Task: estimate the ML-r2SCAN+rVV10 result for silicon aluminum oxynitride glass (Si₀.₅₇Al₀.₄₃O₀.₅₆₅N₀.₈₁₃) (remark: a learned potential made the glass).
Answer: per-atom formation energy -1.9 eV per atom

Q: What does ML-r2SCAN+rVV10 give for the (011̄2) face of BrNa₃Te₂ (R3̄c, #167)?
A: The E_surf is 0.3 J/m².